However they are worded, all statements below give machine-learned estimates of the named method's results, not calculations or measurements. Some random noise has been added.

Note on Sb on the S sublattice immediately neighbouring substitutional Ni on the W site in monolayer WS2: binding energy (drop in energy from two distant neutral defects to one neutral pair) with ML-predicted HSE06 is 0.74 eV.
In ML-predicted r2SCAN, the segregation energy (best interface site versus semiconductor bulk, negative values favour pile-up) associated with an interstitial Li atom at the plane of contact between amorphous Ga2O3 and Ge(001) (remark: an idealized interface; a learned potential made the glass) is about -3.1 eV.
ML-predicted HSE06 puts the pair binding energy (neutral charge states, negative if unbound) for a pair of adjacent defects in HfZrO4 comprising the Bi-on-O substitution and substitutional Ga on the Zr site at 3.7 eV.
The ML-predicted r2SCAN value of the bulk-to-interface segregation energy for In on the Ge sublattice at an interface site in the YIn3/Ge(111) stack (remark: an idealized interface) is about -0.9 eV.
For reference, the ML-predicted r2SCAN work of adhesion (energy per area to part the interface into relaxed surfaces, leaving the impurity where the energy is lower) for Ag(001) in contact with ruthenium diboride-type RuB2(110) across an interface containing B impurities at 4.6e14 cm⁻² (remark: not checked against measurements) is 1.90 J/m².
Checked the ML-predicted r2SCAN bulk-to-interface transfer energy (dopant energy at the best interface site minus that in the semiconductor) for an interface between Eu and Si(001) containing the Pd_i defect (remark: an idealized interface) and got -7.09 eV.
Question: For CrB-type VB(111) covered first with S impurities at 3.4e14 cm⁻² and then with Sc(0001) (remark: not checked against measurements), what is the interfacial work of separation in ML-predicted r2SCAN? Answer: 2.9 J/m².
ML-predicted r2SCAN dopant segregation energy for substitutional Se on the Si site at the buried interface of ScGe (CrB type)-covered Si(001) (remark: an idealized interface): about -4.1 eV.
For a complex of Ag substituting for Zr and Bi substituting for O at nearest-neighbour separation in Hf0.5Zr0.5O2 in hafnia's polar orthorhombic form, with Hf and Zr in alternate (001) planes (remark: all defects neutral), the ML-predicted HSE06 pair binding energy is about 5.60 eV.
Here the association energy (energy released on pairing, with all species neutral) for the Sc_i defect paired with a single La atom replacing Si at nearest-neighbour distance in SiGe is given by ML-predicted HSE06 as 2.64 eV.
Density functional theory with ML-predicted r2SCAN puts the interface segregation energy (lowest-energy interface site minus semiconductor bulk site) for the S interstitial at the boundary between Si(110) and a film of Pt3In (relaxed from COD 9009698) (remark: an idealized interface) at about -1.9 eV.
ML-predicted HSE06 neutral-pair binding energy for a pair of adjacent defects in SiGe (F-43m) comprising Re at a site normally held by Si and substitutional Mn on the Si site: 0.8 eV.
According to ML-predicted HSE06, the association energy (energy released on pairing, with all species neutral) for a defect pair in θ-Al2O3 with Cr at a site normally held by Al next to one Bi atom in place of a host O atom equals 1.16 eV.
